# Surrogate-model predictions for possibly hypothetical materials (not simulated directly)

ML-DFT-HSE06 run on O₈PbSn₃ [Immm], substitutional nitrogen on the oxygen site (remark: further charges may be stable) finished: transition level above valence band (+1/0) = 0.6 eV
ML-r²SCAN with HSE06 band edges run on Ag7TaS6 [Pc], Ni on S's site (remark: further charges may be stable) finished: transition level above valence band (+1/0) = 0.8 eV
ML-r²SCAN with HSE06 band edges run on Na₄O₅W [P4/mmm], hydrogen interstitial (remark: further charges may be stable) finished: transition level above valence band (+1/0) = 3.2 eV
ML-r²SCAN+rVV10 with HSE06 band edges run on cadmium telluride [P6₃mc], substitutional indium on the cadmium site (remark: further charges may be stable) finished: transition level above valence band (+1/0) = 1.6 eV
ML-DFT-HSE06 run on CaMgSbF [P4/nmm], F on Sb's site (remark: further charges may be stable) finished: transition level above valence band (+1/0) = 0.9 eV
ML-DFT-HSE06 run on cesium potassium antimonide [Fm3̄m], substitutional selenium on the antimony site (remark: further charges may be stable) finished: transition level above valence band (+1/0) = 1.7 eV
ML-DD-RSH-CAM run on AlO₃Rh [R3c], aluminum self-interstitial (remark: further charges may be stable) finished: transition level above valence band (+1/0) = 3.4 eV
ML-DD-RSH-CAM run on GaAlAs2 [P-4m2], As vacancy (remark: further charges may be stable) finished: transition level above valence band (+1/0) = 1.2 eV
ML-r²SCAN+rVV10 with HSE06 band edges run on vanadium pentoxide [C2/m], substitutional silicon on the vanadium site (remark: further charges may be stable) finished: transition level above valence band (+1/0) = 1.5 eV
ML-r²SCAN with HSE06 band edges run on B5As3S3 [Pmm2], S on As's site (remark: further charges may be stable) finished: transition level above valence band (+1/0) = 1.6 eV
ML-r²SCAN+rVV10 with HSE06 band edges run on CdCu₂GeSTe₃ [Cm], substitutional magnesium on the copper site (remark: further charges may be stable) finished: transition level above valence band (+1/0) = 0.7 eV
ML-DFT-HSE06 run on DyKS₂ [R3̄m], sulfur monovacancy (remark: further charges may be stable; 4f levels left out) finished: transition level above valence band (+1/0) = 2.9 eV
ML-DFT-HSE06 run on zirconium disulfide [R3̄m], substitutional hydrogen on the sulfur site (remark: further charges may be stable) finished: transition level above valence band (+1/0) = 1.6 eV
ML-DD-RSH-CAM run on holmium oxybromide [P4/nmm], lithium interstitial (remark: further charges may be stable; 4f levels left out) finished: transition level above valence band (+1/0) = 6.3 eV
ML-DFT-HSE06 run on La₃O₆Sn [R3], tin self-interstitial (remark: further charges may be stable) finished: transition level above valence band (+1/0) = 1.9 eV
ML-DFT-HSE06 run on Ba₃N₈O₆P₆ [P3̄], substitutional carbon on the oxygen site (remark: further charges may be stable) finished: transition level above valence band (+1/0) = 1.4 eV